Surrogate-model predictions

HfO2 [Pca21], C on O's site next to interstitial Be by surrogate HSE06 (remark: shallow levels aren't counted) => (0/+2) CTL above the VBM 2.54 eV